BaZnO$_2$ (space group P3$_1$21), for T = 300 K by ML-r2SCAN+U → lattice thermal conductivity without isotope scattering 2.88 W/(m·K)